La2Y6FeCo3Si8 (C2/m) by ML-r2SCAN => constant-volume specific heat (Cv, 298 K) 0.36 kJ/(kg K)
Gd<sub>2</sub>CoTiO<sub>6</sub> (P2<sub>1</sub>/c) by ML-r²SCAN+U => molecular-field ordering temperature 12 K